## Hf5Ag4In (space group P4/mmm)
ML-r²SCAN results
unscreened plasma energy of free electrons: 4.26 eV

## Sn$_4$Sc$_3$LaSe$_8$ (space group P6$_3$/mmc)
ML-r2SCAN+rVV10 results
unscreened plasma energy of free electrons: 2.40 eV

## AuMg$_7$N$_2$ (space group P4/mmm)
ML-r²SCAN results
unscreened plasma energy of free electrons: 4.47 eV

## SnBeHf$_2$Ca (space group Cm)
ML-r²SCAN results
unscreened plasma energy of free electrons: 2.75 eV

## RhPtYSr (space group Amm2)
ML-r²SCAN results
unscreened plasma energy of free electrons: 1.66 eV

## BaIr2PdAl4 (space group Pmmm)
ML-r²SCAN results
unscreened plasma energy of free electrons: 4.22 eV

## Sm3Ru2Ge2 (space group Pbcm)
ML-r²SCAN results
unscreened plasma energy of free electrons: 1.80 eV

## SiZnCu$_4$ (space group Immm)
ML-r²SCAN results
unscreened plasma energy of free electrons: 6.91 eV

## PtGa$_8$Ca$_3$ (space group R3m)
ML-r²SCAN results
unscreened plasma energy of free electrons: 4.49 eV

## Sr$_5$Ca (space group C2/m)
ML-r²SCAN results
unscreened plasma energy of free electrons: 2.92 eV

## Pb$_4$RuAl$_3$Mg$_2$Ba$_2$ (space group I$\bar{4}$3m)
ML-r²SCAN results
unscreened plasma energy of free electrons: 2.75 eV

## Bi$_2$CdZn$_3$ (space group P312)
ML-r2SCAN+rVV10 results
unscreened plasma energy of free electrons: 4.35 eV

## BiNi$_9$Pd$_2$ (space group P4/mmm)
ML-r²SCAN results
unscreened plasma energy of free electrons: 4.00 eV

## Cu$_3$ZnAl$_4$Sr$_8$ (space group R3m)
ML-r²SCAN results
unscreened plasma energy of free electrons: 2.36 eV

## Co$_3$Fe$_{16}$Ge$_6$P$_7$ (space group P6$_3$/mmc)
ML-r²SCAN results
unscreened plasma energy of free electrons: 1.87 eV

## Pt$_5$RhZr$_2$ (space group Pbam)
ML-r²SCAN results
unscreened plasma energy of free electrons: 3.49 eV

## SrRu2Al2Ni (space group P4/mmm)
ML-r²SCAN results
unscreened plasma energy of free electrons: 3.72 eV

## Li$_5$Te$_4$ (space group I4/m)
ML-r²SCAN results
unscreened plasma energy of free electrons: 3.54 eV

## Bi3Sb2P3 (space group P4/nmm)
ML-r²SCAN results
unscreened plasma energy of free electrons: 3.44 eV

## AlSnIr3Pt (space group P4/mmm)
ML-r²SCAN results
unscreened plasma energy of free electrons: 4.84 eV

## Nb$_6$SbTe (space group Pm$\bar{3}$)
ML-r²SCAN results
unscreened plasma energy of free electrons: 3.20 eV

## Ag3Pt4Si4 (space group Immm)
ML-r²SCAN results
unscreened plasma energy of free electrons: 4.33 eV

## Pt$_3$P$_7$ (space group P$\bar{1}$)
ML-r2SCAN+rVV10 results
unscreened plasma energy of free electrons: 2.58 eV

## Ba4Y7Mg8Zn10Hg7 (space group P4mm)
ML-r²SCAN results
unscreened plasma energy of free electrons: 3.01 eV

## LaAl$_3$Si$_2$Pt$_5$ (space group P3m1)
ML-r²SCAN results
unscreened plasma energy of free electrons: 4.20 eV

## Au$_2$PdOsLi$_{10}$O$_4$ (space group P4/mmm)
ML-r2SCAN+rVV10 results
unscreened plasma energy of free electrons: 3.55 eV

## CoOBr$_4$ (space group I4/m)
ML-r2SCAN+rVV10 results
unscreened plasma energy of free electrons: 2.42 eV

## WV$_2$Y (space group Fm$\bar{3}$m)
ML-r²SCAN results
unscreened plasma energy of free electrons: 4.20 eV

## Ir$_6$Fe$_8$Al$_2$Y$_2$La$_7$ (space group Immm)
ML-r²SCAN results
unscreened plasma energy of free electrons: 1.95 eV

## HfZnAl4 (space group Cmmm)
ML-r²SCAN results
unscreened plasma energy of free electrons: 5.09 eV

## AlGa$_2$RuMg$_3$As$_2$ (space group Amm2)
ML-r²SCAN results
unscreened plasma energy of free electrons: 3.47 eV

## Pd$_3$Ni$_3$ZnMn (space group I4)
ML-r²SCAN results
unscreened plasma energy of free electrons: 4.99 eV